Estimates, from a fitted model

# ML-estimated lattice constant [Å]; ML-estimated heat conductivity [W/(m K)]; ML-estimated bulk modulus B [GPa]
ZnMo2 (P63/mmc): 3.204 31 197
Pd2Pt11 (Pm-3): 4.326 55 275
Sn0.4As0.6 (I41/amd): 6.35 16 52
SnIN (R-3m): 3.967 5.1 40.1
Zn2.53Sc0.2Al0.18N2 (Ia-3): 8.47 5.5 155
AuCuSeAg (Fm-3m): 5.966 0.47 81
Ca3MgIrO6 (R-3c): 9.32 2.8 136
SmOsAsO (P4/nmm): 3.954 5.6 139
MgNaV2HClO7 (P41212): 7.82 1.9 47.6
H3InN2 (Ia-3): 9.03 7.4 43.8
Fe1.86Ni0.87Pt0.0216Pd0.2484P (I-4): 9.60 5.4 175
LaAl2Pd2 (P4/nmm): 4.407 19 99
Cu0.95Sc0.05 (Fm-3m): 7.30 120 138
Te5Pt8 (I-43m): 7.15 18 126
Al0.8966Cd0.0374Fe0.156Cu0.91 (Pm-3m): 5.351 29 126
Ba3O (P63/mcm): 7.06 3.4 10.5